Machine-learning estimates, not calculations

When Si-vacancy-assisted migration of Si-site Zr in 4H-silicon carbide (charge state +2) is calculated with ML-r2SCAN, the migration barrier is 5.52 eV.